Predictions of a model fitted to DFT for real and hypothetical materials (not simulated directly)

compound  symmetry  method  result
monoclinic Sc2Mo3O12  C2/c, no. 15  ML-r2SCAN meta-GGA  electronic permittivity by r2SCAN 4.2
Li2ZnTiO4  Pmn21  ML-r2SCAN meta-GGA  electronic permittivity 3.4
CoGaCr4S8  F-43m  ML-HSE06 hybrid DFT  electronic permittivity 9
RaSc2S4  Pnma  ML-r2SCAN meta-GGA  electronic permittivity by r2SCAN 6.4
triclinic Sc6InCuGe2S14  P-1, no. 2  ML-r2SCAN meta-GGA  electronic permittivity by r2SCAN 7.3
SnGaO4  C2/c  ML-r2SCAN meta-GGA  electronic permittivity 4.0
monoclinic Ba3Ge2P4  C2/c, no. 15  ML-HSE06 hybrid DFT  electronic permittivity 8
pseudobrookite-type Ga2TiO5  -  ML-r2SCAN meta-GGA  electronic permittivity 4.4
AgCd2GaS4  I-42m  ML-HSE06 hybrid DFT  electronic permittivity 5.4
monoclinic Nd2MgZrO6  P2_1/c, no. 14  ML-r2SCAN meta-GGA  electronic permittivity by r2SCAN 4.3
tetragonal AgGaO2  I-42d, no. 122  ML-r2SCAN meta-GGA  electronic permittivity by r2SCAN 4.8
orthorhombic AgGa5Se4O4  Immm, no. 71  ML-HSE06 hybrid DFT  electronic permittivity 5.4
orthorhombic La7InSb4O20F4  Ima2, no. 46  ML-HSE06 hybrid DFT  electronic permittivity 3.7
cubic Ag3Sn2Si3B6  I-43m, no. 217  ML-r2SCAN meta-GGA  electronic permittivity by r2SCAN 20
monoclinic Sr3V2O8  C2/m, no. 12  ML-r2SCAN meta-GGA  electronic permittivity by r2SCAN 3.5
rhombohedral CaTiN2  R-3m, no. 166  ML-r2SCAN meta-GGA  electronic permittivity 11
monoclinic Zr(SO3)2  P2_1/c, no. 14  ML-HSE06 hybrid DFT  electronic permittivity 3.1
Fr4RuO4  I4/m  ML-r2SCAN meta-GGA  electronic permittivity by r2SCAN 4.3
cubic SiB3O6  Pa-3, no. 205  ML-HSE06 hybrid DFT  electronic permittivity 2.1
tetragonal MnTaO4  I4_1md, no. 109  ML-HSE06 hybrid DFT  electronic permittivity 5.2
tetragonal Sr3PbSeS3  P4/nmm, no. 129  ML-r2SCAN meta-GGA  electronic permittivity 7.1
La17BiO24Cl6  P2/m  ML-HSE06, on the structure from r²SCAN  electronic permittivity 3.8
triclinic CsRbBa2USe6  P-1, no. 2  ML-HSE06 hybrid DFT  electronic permittivity 4.9
trigonal WSeO  P-3m1, no. 164  ML-HSE06 hybrid DFT  electronic permittivity 9
orthorhombic Ag3VTe2Se2  Cmm2, no. 35  ML-HSE06 hybrid DFT  electronic permittivity 6.5
monoclinic Sn4(P2Se6)3  C2, no. 5  ML-r2SCAN meta-GGA  electronic permittivity by r2SCAN 9
monoclinic Al6Tl2P2Pb6O21  C2/c, no. 15  ML-r2SCAN meta-GGA  electronic permittivity by r2SCAN 4.1
orthorhombic ZnAl4As4Se  Pmn2_1, no. 31  ML-r2SCAN meta-GGA  electronic permittivity by r2SCAN 7.9
monoclinic Ca8Ta4In3GaO24  Pm, no. 6  ML-HSE06 hybrid DFT  electronic permittivity 3.9
CoMnSb2O6  P21/c  ML-HSE06 hybrid DFT  electronic permittivity 5.2
tetragonal Y5LiSe8  I-4, no. 82  ML-HSE06 hybrid DFT  electronic permittivity 7.7
monoclinic RaTiSnO5  C2/m, no. 12  ML-HSE06 hybrid DFT  electronic permittivity 4.1